tetragonal Zr3GeO8(001)/post-perovskite CaPtO3(110) interface; ML-r2SCAN+rVV10 (remark: this method failed a lab check); W_sep 2.24 J/m2
face-centered cubic Pt(100)/rhombohedral BaNiF6(10-10) interface; ML-r2SCAN+rVV10 (remark: this method failed a lab check); W_sep 0.78 J/m2
a-Sb33S67 (at.%); ML-HSE06 hybrid DFT (remark: a learned potential made the glass); predicted band gap Eg excluding band-tail states 1.99 eV
HfGeO4 (space group I41/amd); ML-DFT (PBEsol); static dielectric constant 14.0
SrInP (space group P3m1); ML-r2SCAN+rVV10; effective hole mass 0.311 mₑ
MgCO3 (space group R-3c), Cl on O's site; ML-r2SCAN with HSE06 band edges (remark: further charges may be stable); (0/−) charge transition level above the VBM 5.42 eV
Ag2SrS2 (space group Pnma, no. 62); ML-r2SCAN meta-GGA; static dielectric constant 17.0
Sn3Pd2Sr(201) surface (space group C2/m, no. 12); ML-r2SCAN meta-GGA; E_ads of HCOO (r2SCAN) -2.52 eV